Calculated results with some random noise added

## 4H-SiC, vanadium-on-Si substitution paired with a P-on-C substitution
approximate HSE06 results
E_b (energy cost of separating the pair) for neutral pair from neutral constituents: 2.31 eV

## HfZrO4 [Pc], N on O's site next to Y on Hf's site, an ordered alloy
approximate HSE06 results
E_b (energy cost of separating the pair) for N_O^{-} + Y_Hf^{-} ⇌ (N_O–Y_Hf)^{2-}: -0.48 eV

## monoclinic HfO2 [P21/c, monoclinic], Ti-on-Hf substitution paired with a S-on-O substitution (Ti_Hf–S_O)
approximate HSE06 results
E_b (energy cost of separating the pair) for S_O^{2+} + Ti_Hf^{0} ⇌ (S_O–Ti_Hf)^{2+}: 0.55 eV

## low quartz (SiO2), interstitial K atom paired with a Mg-on-Si substitution (K_i–Mg_Si)
approximate HSE06 results
E_b (energy cost of separating the pair) for Mg_Si^{2-} + K_i^{+} ⇌ (Mg_Si–K_i)^{-}: 2.72 eV

## zinc-blende GaAs, Mg-on-Ga substitution paired with a Ga antisite on the As site (Mg_Ga–Ga_As)
approximate HSE06 results
E_b (energy cost of separating the pair) for p-type limit, E_F = E_v: 0.53 eV

## θ-Al2O3 [C2/m], N on O's site next to interstitial H
approximate HSE06 results
E_b (energy cost of separating the pair) for N_O^{+} + H_i^{+} ⇌ (N_O–H_i)^{2+}: -0.28 eV

## diamond cubic Si, interstitial vanadium atom paired with a substitutional Au impurity
approximate HSE06 results
E_b (energy cost of separating the pair) for Au_Si^{0} + vanadium_i^{+} ⇌ (Au_Si–vanadium_i)^{+}: 1.65 eV

## beta-Si3N4 [P63/m, hexagonal], Mg-on-Si substitution paired with a Ge-on-Si substitution (Mg_Si–Ge_Si)
approximate HSE06 results
E_b (energy cost of separating the pair) for Ge_Si^{0} + Mg_Si^{0} ⇌ (Ge_Si–Mg_Si)^{0}: -0.12 eV

## wurtzite ZnO, interstitial H atom paired with a N-on-O substitution (H_i–N_O)
approximate HSE06 results
remark: N_O–H_i(+4) may not be converged; the host may rearrange around N_O(+3)
E_b (energy cost of separating the pair) for p-type limit, E_F = E_v: -1.16 eV

## wurtzite AlN, Li-on-Al substitution paired with a Li-on-Al substitution (Li_Al–Li_Al)
approximate HSE06 results
remark: the host may rearrange around Li_Al–Li_Al(0); Li_Al–Li_Al can rearrange into a lower defect
E_b (energy cost of separating the pair) for p-type limit, E_F = E_v: -0.14 eV

## rutile GeO2 [P42/mnm, tetragonal], Si-on-Ge substitution paired with a F-on-O substitution (Si_Ge–F_O)
approximate HSE06 results
E_b (energy cost of separating the pair) for F_O^{+} + Si_Ge^{0} ⇌ (F_O–Si_Ge)^{+}: 0.01 eV

## wurtzite GaN, C-on-N substitution paired with a B-on-Ga substitution (C_N–B_Ga)
approximate HSE06 results
remark: B_Ga–C_N(+3) has rearranged away from the named sites; the host may rearrange around C_N(+3)
E_b (energy cost of separating the pair) for B_Ga^{0} + C_N^{3+} ⇌ (B_Ga–C_N)^{3+}: 2.23 eV